ML estimates for real and hypothetical materials

Crystal  Symmetry  Theory  Remark  Result
amorphous 66.7SiO2·11.9B2O3·14.3SrO·7.1La2O3  -  ML-r2SCAN+rVV10  a learned potential made the glass  gravimetric density 3.14 g/cm3
Cu2ZnSiTe4(001) [I-42m]/BaTiO3(010) [Amm2] heterojunction  -  ML-r2SCAN+rVV10 with HSE06 band edges  -  valence band offset E_v(Cu2ZnSiTe4) − E_v(BaTiO3) 2.95 eV
monolayer HfSe2 on a TaC(100) electrode  -  ML-r2SCAN+rVV10 with HSE06 band edges  this method failed a lab check  n-type barrier height 0.19 eV
H28C17N14O6  C2/c  ML-r2SCAN+rVV10  -  compression modulus 17.2 GPa
amorphous 57.3TeO2·13.5La2O3·25.7GeO2·3.5Bi2O3  -  ML-r2SCAN+rVV10  a learned potential made the glass  gravimetric density 5.59 g/cm3
magnesium lead fluoride (MgPbF6)  No. 148  ML-r²SCAN  -  r2SCAN high-frequency relative permittivity 2.29
Sn(100) on CaO(001) (rock salt structure)  -  ML-r2SCAN+rVV10 with HSE06 band edges  -  n-type barrier height 2.56 eV
a-Ge23As25Te52  -  ML-r2SCAN+D3  a learned potential made the glass  predicted band gap (tail states excluded) 1.02 eV
Ta3N5(001) [Cmcm]/SrTiO3(100) [Pm-3m] heterojunction  -  ML-r2SCAN+rVV10 with HSE06 band edges  -  valence band offset E_v(Ta3N5) − E_v(SrTiO3) 1.44 eV
C10H6Cd2O10  C2/c  ML-r2SCAN+rVV10 and HSE06  -  static dielectric constant ε_0 5.33
a-Te60Se40  -  ML-r2SCAN+D3  a learned potential made the glass  predicted band gap (tail states excluded) 0.94 eV
intermetallic ScIr7 (111) surface  No. 225  ML-r²SCAN  -  adsorption energy of NH3 calculated with the r²SCAN functional -1.34 eV